Estimates for ideal, clean interfaces

tetragonal MoO2(101)/L12 NbIr3(111) | estimated r2SCAN+rVV10 | work of separation 3.4 J/m²
trigonal Ag2F(01-11)/tetragonal SrGa4(112) | estimated r2SCAN+rVV10 | work of separation 1.64 J/m²
Fm-3m Pd(100) on R-3m LiCoO2(0001) | estimated r2SCAN+rVV10 (remark: this method failed a lab check: work of separation) | work of separation 1.09 J/m²
orthorhombic Pt2Ge3(201)/trigonal Zr5Te6(11-20) | estimated r2SCAN+rVV10 | work of separation 1.89 J/m²
tetragonal GeO2(110)/trigonal SrGeTeO6(0001) | estimated r2SCAN+rVV10 | work of separation 0.56 J/m²
P4/mmm NbRu(111) on F-43m GaAs(110) | estimated r2SCAN+rVV10 (remark: this method failed a lab check: work of separation) | work of separation 2.76 J/m²
CsCl-type YbPd(110)/rhombohedral Ni3C(01-12) | estimated r2SCAN+rVV10 | work of separation 3.11 J/m²
hexagonal MoC(10-11)/fcc Au(110) | estimated r2SCAN+rVV10 | work of separation 2.76 J/m²
fcc Au(100)/hexagonal La(0001) | estimated r2SCAN+rVV10 | work of separation 3.22 J/m²
P63/mmc Ti(0001) on P63/mmc Lu(10-10) | estimated r2SCAN+rVV10 | work of separation 3.34 J/m²
cubic V3Si(100)/rutile IrO2(100) | estimated r2SCAN+rVV10 | work of separation 5.5 J/m²
Au(001)/HfO2(210) (polar orthorhombic hafnia type) | estimated r2SCAN+rVV10 (remark: this method failed a lab check: a work of adhesion's change between two substrates) | work of separation 0.96 J/m²